Estimates, from a fitted model

Columns: ML-estimated φ [eV]; ML-estimated thermal conductivity [W/(cm K)]; ML-estimated incompressibility [gigapascals]
Ru₇C₃ | 4.8, 0.158, 312
Mo₂O (#60) | 4.3, 0.163, 267
Sn₂Tm₂Mg | 3.8, 0.165, 65
Ni₃BiS₃ (#19) | 4.9, 0.081, 74
As₀.₁P₀.₉ | 4.6, 0.090, 27.4
Ti₂Pt | 4.0, 0.159, 187
Ca₂B | 2.7, 0.289, 33.4
TeS2O9 | 6.5, 0.0332, 21.4